All values below are estimates from a machine-learned model of what the named method would give, not calculations or measurements. Some random noise has been added.

[ML-estimated HSE06] The neutral-pair binding energy for a substitutional Al atom adjacent to substitutional As on the Ge site in Ge (Fd-3m) is 1.57 eV.
ML-estimated HSE06 | germanium containing an interstitial Cr atom and a substitutional Ti atom as nearest neighbours | binding energy (energy released when two neutral defects form a neutral pair) | 1.75 eV
The table lists the ML-estimated HSE06 binding energy (cost of moving the two defects far apart, all species neutral) for an interstitial F atom in the first coordination shell of the Al_i defect in SiGe as 1.32 eV.
Density functional theory with ML-estimated HSE06 puts the association energy (energy released on pairing, with all species neutral) for the Pd_Si substitutional defect paired with the C_i defect at nearest-neighbour distance in SiGe at about 1.4 eV.
Result for an extra Zn atom between lattice sites held at a vacancy whose nearest neighbours include four Mg in Si, ML-estimated HSE06 level, capture energy (drop in energy on adding one neutral interstitial to the neutral cluster): 3.2 eV.
In ML-estimated HSE06, the complex binding energy (sum of the two neutral formation energies minus that of the neutral pair) associated with the nearest-neighbour configuration of one Zn atom in place of a host Ge atom and the Zn interstitial in germanium is 2.0 eV.
In the ML-estimated HSE06 description of a single Au atom replacing Si paired with one B atom in place of a host Ge atom at nearest-neighbour distance in SiGe (F-43m), the binding energy (drop in energy from two distant neutral defects to one neutral pair) is 0.6 eV.
The ML-estimated HSE06 pairing energy (isolated neutral defects minus neutral pair, positive if bound) for the C_i defect immediately neighbouring Hf occupying one Si site in silicon is 2.25 eV.
For reference, the ML-estimated HSE06 sequential binding energy (energy with which the preformed neutral cluster holds one further neutral interstitial) for a vacant site bordered by three B in substitutional positions in germanium with an interstitial Mn atom attached is 4.05 eV.
The ML-estimated HSE06 number for the defect-defect binding energy of germanium with La at a site normally held by Ge sitting right next to substitutional Be (remark: all defects neutral) is about 1.3 eV.
ML-estimated HSE06 puts the defect-defect binding energy for a complex of an extra F atom between lattice sites and Cd substituting for Ge at nearest-neighbour separation in Ge (remark: all defects neutral) at about 1.1 eV.
